This document contains no calculations or measurements, only machine-learned estimates of what each named method would give. Some random noise has been added.

The value we adopt for the estimated hybrid DFT (HSE06) pairing energy for neutral defects (positive if bound) of a complex of a vanadium interstitial defect and a substitutional Bi impurity at the La site in hexagonal La₂O₃ is about 2.4 eV.
With exchange and correlation described by estimated hybrid DFT (HSE06), the binding energy of the complex (neutral defects, energy cost of separating the pair) for tantalum replacing silicon neighboring interstitial silver in β-Si₃N₄ (P6₃/m) is 0.7 eV.
Applied to a germanium-for-calcium substitution neighboring a lanthanum-for-calcium substitution in cubic calcium difluoride, estimated hybrid DFT (HSE06) gives the binding energy (positive if they attract) (between neutral defects) as about 1.6 eV.
For iron occupying one Te site and the Ba_Te substitutional defect in adjacent positions in the 1L MoTe2 lattice, estimated hybrid DFT (HSE06) gives the neutral complex binding energy as 0.9 eV.
Within estimated hybrid DFT (HSE06), the pair binding energy for neutral defects (positive means attraction) for Au on Si's site next to interstitial S in Si2N2O (Cmc21) comes to about 3.2 eV.
System: the complex formed by a Cl interstitial defect and Cl substituting for O in θ-Al₂O₃; functional: estimated hybrid DFT (HSE06); pairing energy (neutral pair from neutral constituents, > 0 is attractive): 3.2 eV.
At the estimated hybrid DFT (HSE06) level, the neutral complex binding energy for one tungsten atom adsorbed on the sheet as a nearest neighbour of indium occupying one Mo site in 1L MoS2 is 2.4 eV.
